Source of all values: a machine-learned model estimating the named method's output, not calculations or measurements. Some random noise has been added.

Within estimated r²SCAN, the interface segregation energy (referenced to the dopant inside the semiconductor, negative if the best interface site attracts it) for the ErZn12 (relaxed from COD 1524775)/SiGe(110) interface with substitutional N on the Si site (remark: an idealized interface) comes to -1.91 eV.
The short answer is that the estimated HSE binding energy E_b for neutral defects (isolated defects minus complex) for a silicon–nickel defect pair (SiO–NiAl) in θ-Al2O3 (#12) is 3.8 eV.
Here the interfacial dopant segregation energy for the Mn interstitial at the interface of Os on SiGe(001) (remark: an idealized interface) is given by estimated r²SCAN as about -2.10 eV.
Question: For a substitutional B atom at the plane of contact between CuSe2 and Si(001) (remark: an idealized interface), what is the segregation energy in estimated r²SCAN? Answer: -1.0 eV.
